Task: estimate the ML-r²SCAN+rVV10 with HSE06 band edges result for 1L GaTe/TiC(100) (remark: this method failed a lab check).
Answer: n-type Schottky barrier height 0.9 eV

Task: estimate the ML-r²SCAN result for Sr8VMn15Sb16 (Cm).
Answer: formation energy per atom -0.7 eV atom⁻¹

Q: What does ML-r²SCAN give for a-Co49Hf22W12B17 (at.%) (remark: a learned potential made the glass; the modulus is about 15% above a fully relaxed glass's)?
A: The Young's modulus of elasticity is 168 GPa.

Q: What does ML-r²SCAN give for the v_Gd^{0} defect in GdCoSi2 (Cmmm, #65) (at the Gd-rich extreme)?
A: The formation energy is 4.5 eV.

Q: What does ML-r²SCAN+rVV10 give for glassy PbO–Al2O3–Y2O3 (63.9 mol% PbO, 18.4 mol% Al2O3, 17.7 mol% Y2O3) (remark: a learned potential made the glass)?
A: The gravimetric density is 6.5 g cm⁻³.

Task: estimate the ML-r²SCANh result for SrTa2TiSnO9 (P-1, #2) (remark: without LO-TO splitting).
Answer: highest Γ-point phonon frequency 894 cm^-1

Task: estimate the ML-r²SCAN with HSE06 band edges result for an AgZn contact on AlN(10-10) (remark: this method failed a lab check).
Answer: n-type Schottky barrier height 2.9 eV

Q: What does ML-HSE give for Ca3Ga3Si2Te2As3O11 (C2, #5)?
A: The predicted bandgap is 2.2 eV.

Task: estimate the ML-r²SCAN result for the (11-21) surface plane of Ca27TaIr17 (P6/mmm, #191).
Answer: surface energy per unit area 0.8 J m-2

Q: What does ML-r²SCAN+rVV10 give for a MgI2(0001)/SrSiO3(10-1) stack (remark: this method failed a lab check)?
A: The work of separation per unit area is 0.2 J m-2.

Q: What does ML-r²SCAN with HSE06's shift give for glassy Ga28Zn17Se36S19 (at.%) (remark: a learned potential made the glass; this method failed a lab check)?
A: The predicted Tauc band gap is 2.1 eV.

Q: What does ML-HSE06 + spin-orbit coupling give for InAs1−xPx (x = 0.375)/InxAl1−xAs (x = 0.3125) (substrate: InP(001)) (remark: this method failed a lab check)?
A: The band offset CBM(second layer) − CBM(first layer) is 0.8 eV.

Task: estimate the ML-r²SCAN+rVV10 result for glassy In22As22Se56 (at.%) (remark: a learned potential made the glass).
Answer: ΔE_f -0.3 eV atom⁻¹

Task: estimate the ML-r²SCAN result for Y3VCu5Si2Ge8 (R3m).
Answer: predicted bandgap 0.0 eV

Q: What does ML-r²SCAN+rVV10 give for a HfC(100)/SiSe2(110) stack (remark: this method failed a lab check)?
A: The work of separation per unit area is 0.3 J m-2.

Task: estimate the ML-r²SCAN with HSE06 band edges result for an YCo5 contact on 4H-SiC(000-1) (remark: this method failed a lab check).
Answer: n-type Schottky barrier height 1.5 eV